ML-r²SCAN gives a dilute Ge solute in W (Im-3m) a solution enthalpy referenced to the pure solute element of 1.20 eV.

ML-r²SCAN predicts that a dilute Mn impurity in bcc Sb has a solution enthalpy referenced to the pure solute element of -0.04 eV.

ML-r²SCAN+rVV10 predicts that a dilute Ir impurity in Mn (R-3m) has a solution enthalpy referenced to the pure solute element of -1.00 eV.

ML-r²SCAN+rVV10 gives a dilute B solute on P's site in P (Cmce) a solution enthalpy referenced to the pure solute element of 0.88 eV.